Estimates from a network trained on simulations for possibly hypothetical materials (not calculations):

We ran ML-r²SCAN+rVV10 on SrCoBi2 (Fm-3m, #225) and found that its Poisson's ratio is 0.287.
We ran ML-r²SCAN+rVV10 on Ho7GeBr12 (I41/amd, #141) and found that its Poisson's ratio is 0.244.
We ran ML-r2SCAN on BaY3Co (C2/m, #12) and found that its Poisson's ratio is 0.267.
When TaFeCoSi (F-43m, #216) is calculated with ML-r2SCAN, the Poisson's ratio is 0.310.
When Mg6Zr6Ti3Ga4Re3 (P-31m, #162) is calculated with ML-r2SCAN, the Poisson's ratio is 0.273.
We ran ML-r2SCAN on InCe4S8 (F-43m, #216) and found that its Poisson's ratio is 0.333.
We ran ML-r2SCAN on YAlPbAu (I4/mmm, #139) and found that its Poisson's ratio is 0.337.
We ran ML-r2SCAN on Ag9Au2Sn (P4/mmm) and found that its Poisson's ratio is 0.384.
When Pr3Si2Sb4Pt6 (I4/mmm) is calculated with ML-r2SCAN, the Poisson's ratio is 0.371.
When Sr4MgIn (C2/m, #12) is calculated with ML-r2SCAN, the Poisson's ratio is 0.228.
We ran ML-r2SCAN on Co4ZnSb6 (I-42m, #121) and found that its Poisson's ratio is 0.272.
When Cs2Rb3Cu20P10 (R-3m) is calculated with ML-r2SCAN, the Poisson's ratio is 0.305.